Surrogate-model predictions for known or invented materials (not first-principles results)

With ML-r2SCAN+rVV10, we obtain for B12H8ClN3OSe [P-1, #2] a m*_DOS,h of 6 m_0.
Calculations on Tm2MoO6 [I-42m, #121] with ML-r2SCAN yield a m*_DOS,h of 6 m_0.
With ML-r2SCAN+U, we obtain for SrFe3(PC4)3 [Imma, #74] a m*_DOS,h of 3.2 m_0.
With ML-r2SCAN+U, we obtain for Ca3Fe2Ga2Te10 [Pc, #7] a m*_DOS,h of 2.5 m_0.
With ML-r2SCAN, we obtain for BaY2Si3O10 [P21/m] a m*_DOS,h of 9 m_0.
With ML-r2SCAN+rVV10, we obtain for C12H9ClN4Pt [C2/c, #15] a m*_DOS,h of 9 m_0.
With ML-r2SCAN+rVV10, we obtain for Lu2V2O7 [C2/m, #12] a m*_DOS,h of 5 m_0.
Calculations on Cu3Ti2O7 [Cmc21, #36] with ML-r2SCAN yield a m*_DOS,h of 7 m_0.